Machine-learning estimates, not calculations

{"formula": "tetragonal copper dialuminide (110) with a cubic yttrium monoselenide (100) overlayer", "xc": "ML-predicted r²SCAN+rVV10", "ideal work of separation (W_sep) [J m⁻²]": 1.61}
{"formula": "cadmium(0001)/Ga-ended Ti₂GaC(0001) interface", "xc": "ML-predicted r²SCAN+rVV10", "remark": "this method has passed no lab check, and failed one on pairs that react", "separation work [J m⁻²]": 1.46}
{"formula": "monoclinic PbTi₃O₇(001) with a hexagonal LaGa₂(0001) overlayer", "xc": "ML-predicted r²SCAN+rVV10", "remark": "this method failed a lab check: work of separation", "ideal work of separation (W_sep) [J m⁻²]": 2.5}
{"formula": "tetragonal AgIn₅Se₈(001) with an orthorhombic FeAl₃Si₂(001) overlayer", "xc": "ML-predicted r²SCAN+rVV10", "remark": "this method failed a lab check: work of separation", "ideal work of separation (W_sep) [J m⁻²]": 1.41}
{"formula": "α-W(100) with a monoclinic titanium monoxide (201̄) overlayer", "xc": "ML-predicted r²SCAN+rVV10", "ideal work of separation (W_sep) [J m⁻²]": 3.24}
{"formula": "tetragonal Sr₄P₂O(001) with a cubic zirconium nitride (100) overlayer", "xc": "ML-predicted r²SCAN+rVV10", "remark": "this method failed a lab check: work of separation", "ideal work of separation (W_sep) [J m⁻²]": 0.91}
{"formula": "tetragonal tantalum arsenide (001) with a D019 trititanium aluminide (101̄0) overlayer", "xc": "ML-predicted r²SCAN+rVV10", "ideal work of separation (W_sep) [J m⁻²]": 4.61}
{"formula": "rhombohedral CaSnF₆(011̄2) with a rhombohedral bismuth(0001) overlayer", "xc": "ML-predicted r²SCAN+rVV10", "remark": "this method failed a lab check: work of separation", "ideal work of separation (W_sep) [J m⁻²]": 0.3}